Properties predicted by machine learning for materials that may not exist

Calculations on the IrSi(101) [Pnma]/AlAs(100) [F-43m] interface with ML-r2SCAN+rVV10 with HSE06 band edges (remark: this method failed a lab check) yield an electron barrier of 1.1 eV. With ML-r2SCAN+rVV10 with HSE06 band edges, we obtain for P63/mmc Zr(10-11) on F-43m CuI(100), fit 2 (remark: this method failed a lab check) an electron barrier of 1.6 eV. With ML-r2SCAN+rVV10 with HSE06 band edges, we obtain for the Sb2Te(0001) [P-3m1]/Al2O3(01-12) [R-3c] interface, fit 2 (remark: this method failed a lab check) an electron barrier of 4.6 eV. Calculations on Cmcm CaAg(010) on R-3 ZnPtF6(12-32) with ML-r2SCAN+rVV10 with HSE06 band edges (remark: this method failed a lab check) yield an electron barrier of 1.0 eV. With ML-r2SCAN+rVV10 with HSE06 band edges, we obtain for C2/m Ni3Sn4(001) on I-42d SiO2(110) (remark: this method failed a lab check) an electron barrier of 3.5 eV. With ML-r2SCAN+rVV10 with HSE06 band edges, we obtain for the Bi3Se4(0001) [R-3m]/InF3(0001) [R-3c] interface (remark: this method failed a lab check) an electron barrier of 1.1 eV. With ML-r2SCAN+rVV10 with HSE06 band edges, we obtain for the ZrS(001) [P4/nmm]/C(100) [Fd-3m] interface (remark: this method failed a lab check) an electron barrier of 4.2 eV. With ML-r2SCAN+rVV10 with HSE06 band edges, we obtain for P4/mmm BaNb4O6(001) on Pbca ZnSb(100) (remark: this method failed a lab check) an electron barrier of 0.3 eV. Calculations on the HfW2(100) [Fd-3m]/PbS(100) [Fm-3m] interface with ML-r2SCAN+rVV10 with HSE06 band edges (remark: this method failed a lab check) yield an electron barrier of 0.1 eV. Calculations on the CrB(010) [Cmcm]/BaMg2Bi2(0001) [P-3m1] interface with ML-r2SCAN+rVV10 with HSE06 band edges (remark: this method failed a lab check) yield an electron barrier of 0.2 eV. With ML-r2SCAN+rVV10 with HSE06 band edges, we obtain for the YGe3(010) [Cmcm]/CaO(100) [Fm-3m] interface, fit 2 (remark: this method failed a lab check) an electron barrier of 1.2 eV. With ML-r2SCAN+rVV10 with HSE06 band edges, we obtain for the ZrMo2(110) [Fd-3m]/GeO2(100) [P42/mnm] interface (remark: this method failed a lab check) an electron barrier of -0.1 eV. Calculations on the Pt(110) [Fm-3m]/Ca2Ge(100) [Pnma] interface with ML-r2SCAN+rVV10 with HSE06 band edges (remark: this method failed a lab check) yield an electron barrier of 0.5 eV. With ML-r2SCAN+rVV10 with HSE06 band edges, we obtain for the RuAl(110) [Pm-3m]/AlN(10-10) [P63mc] interface (remark: this method failed a lab check) an electron barrier of 3.0 eV. With ML-r2SCAN+rVV10 with HSE06 band edges, we obtain for the Ta6S(10-1) [C2/c]/MgO(100) [Fm-3m] interface (remark: this method failed a lab check) an electron barrier of 2.3 eV. With ML-r2SCAN+rVV10 with HSE06 band edges, we obtain for the NdSe(100) [Fm-3m]/KYS2(0001) [R-3m] interface (remark: this method failed a lab check; 4f levels left out) an electron barrier of 2.5 eV. Calculations on Fm-3m Al(110) on P-4m2 InGaP2(100) [zincblende (110)] with ML-r2SCAN+rVV10 with HSE06 band edges (remark: this method failed a lab check) yield an electron barrier of 0.9 eV. Calculations on the YGe(010) [Cmcm]/SiGe(110) [F-43m] interface with ML-r2SCAN+rVV10 with HSE06 band edges (remark: this method failed a lab check) yield an electron barrier of 1.0 eV. Calculations on the Co(10-10) [P63/mmc]/MgSe(100) [Fm-3m] interface with ML-r2SCAN+rVV10 with HSE06 band edges (remark: this method failed a lab check) yield an electron barrier of 0.4 eV. Calculations on the YSe(100) [Fm-3m]/K3AuO(110) [Pm-3m] interface with ML-r2SCAN+rVV10 with HSE06 band edges (remark: this method failed a lab check) yield an electron barrier of 0.1 eV. With ML-r2SCAN+rVV10 with HSE06 band edges, we obtain for the Pd2Si(10-10) [P-62m]/HgCdTe2(100) [P-4m2] [zincblende (110)] interface (remark: this method failed a lab check) an electron barrier of -0.2 eV. With ML-r2SCAN+rVV10 with HSE06 band edges, we obtain for the Cu(100) [Fm-3m]/LaInO3(001) [Pnma] interface (remark: this method failed a lab check) an electron barrier of 1.6 eV. With ML-r2SCAN+rVV10 with HSE06 band edges, we obtain for the Co2Si(001) [Pnma]/BiSe2(10-1) [C2/m] interface (remark: this method failed a lab check) an electron barrier of 0.5 eV. Calculations on the ScPd3(110) [Pm-3m]/GeSe(100) [Pnma] interface with ML-r2SCAN+rVV10 with HSE06 band edges (remark: this method failed a lab check) yield an electron barrier of 0.6 eV.